Properties predicted by machine learning for possibly hypothetical materials (not calculations):

When trigonal Al6PdSc2 (P-3m1) is calculated with ML-r²SCAN, the longitudinal sound speed is 6.34 km/s.
We ran ML-r2SCAN+rVV10 on cubic TiSc6S8 (Fm-3m) and found that its longitudinal sound speed is 7.07 km/s.
When LaCr(VO4)2 (Cc) is calculated with ML-r2SCAN+U, the longitudinal sound speed is 5.97 km/s.
When tetragonal Zn3Ag4La (P4/mmm) is calculated with ML-r²SCAN, the longitudinal sound speed is 3.54 km/s.
We ran ML-r2SCAN+rVV10 on triclinic C6H12MnO14P2 (P-1) and found that its longitudinal sound speed is 4.85 km/s.
When monoclinic FrEuS2O8 (C2/c) is calculated with ML-r²SCAN, the longitudinal sound speed is 3.30 km/s.
When tetragonal ordered Ba0.5Sr0.5MoO3 (I4/mmm) is calculated with ML-r2SCAN+U, the longitudinal sound speed is 6.83 km/s.
We ran ML-r²SCAN on orthorhombic Sn2Ca4Y3Si2 (Immm) and found that its longitudinal sound speed is 5.05 km/s.
We ran ML-r2SCAN+rVV10 on orthorhombic HfBa2Se4 (Pbam) and found that its longitudinal sound speed is 3.63 km/s.
When orthorhombic InZn2 (Pnma) is calculated with ML-r²SCAN, the longitudinal sound speed is 3.43 km/s.
When orthorhombic Zn3Zr2Ge3 (Pmmm) is calculated with ML-r²SCAN, the longitudinal sound speed is 4.83 km/s.
We ran ML-r²SCAN on tetragonal AuCo8In8Al2K2 (P4/nmm) and found that its longitudinal sound speed is 3.28 km/s.
We ran ML-r²SCAN on trigonal ordered Y3Al2In1.5Ga0.5Sn (P3m1) and found that its longitudinal sound speed is 4.75 km/s.
We ran ML-r2SCAN+rVV10 on Nb3AlGa2S12 (P21) and found that its longitudinal sound speed is 3.82 km/s.
We ran ML-r²SCAN on V9Cu (Cmmm) and found that its longitudinal sound speed is 5.75 km/s.
We ran ML-r²SCAN on trigonal Hf6OP2 (P-31m) and found that its longitudinal sound speed is 4.77 km/s.